Machine-learning estimates, not calculations

Y₆WO₁₂(101̄1)/hexagonal BN(0001) interface by surrogate r2SCAN+rVV10 → separation work 0.53 J m⁻²
Im-3m Na(100) on I-43d Y2C3(100) by surrogate r2SCAN+rVV10 → separation work 0.8 J m⁻²
Fd-3m LuRh2(111) on R-3 MgTiO3(0001) by surrogate r2SCAN+rVV10 (remark: this method failed a lab check: work of separation) → separation work 2.93 J m⁻²
YPt₂(110)/LaMg₃(100) interface by surrogate r2SCAN+rVV10 → separation work 3.1 J m⁻²
Co₂AlSi₂(0001)/SiO₂(101) (I4̄2d) interface by surrogate r2SCAN+rVV10 (remark: this method failed a lab check: work of separation) → separation work 1.85 J m⁻²
LiPb(011̄2)/PdAs₂(110) interface by surrogate r2SCAN+rVV10 → separation work 1.17 J m⁻²
Nb(110)/NiSb₂(010) interface by surrogate r2SCAN+rVV10 → separation work 2.48 J m⁻²
Cu₃Au(111)/PtSn₂(111) interface by surrogate r2SCAN+rVV10 → separation work 1.76 J m⁻²
P6/mmm NdGa2(0001) on I4/mmm TiGa3(001) by surrogate r2SCAN+rVV10 → separation work 2.63 J m⁻²
Cmcm Hf3AlN(001) on Pnnm Pd2B(101) by surrogate r2SCAN+rVV10 → separation work 3.66 J m⁻²
Pd(111)/Mo₅Ge₃(110) interface by surrogate r2SCAN+rVV10 → separation work 4.44 J m⁻²
ErAs(100)/RbErS₂(0001) interface by surrogate r2SCAN+rVV10 (remark: this method failed a lab check: work of separation) → separation work 0.22 J m⁻²
Pm-3m BaMoO3(100) on P63/mmc Er(10-10) by surrogate r2SCAN+rVV10 → separation work 3.38 J m⁻²
W(110) on MoB(110) (α-MoB structure) by surrogate r2SCAN+rVV10 (remark: this method has passed no lab check, and failed one on pairs that react) → ideal work of separation (W_sep) 4.73 J m⁻²
hexagonal YSi₂(101̄0)/RbGeI₃(110) interface by surrogate r2SCAN+rVV10 (remark: this method failed a lab check: work of separation) → separation work 0.27 J m⁻²
LiH(100)/MnTe(101̄0) interface by surrogate r2SCAN+rVV10 → separation work 0.31 J m⁻²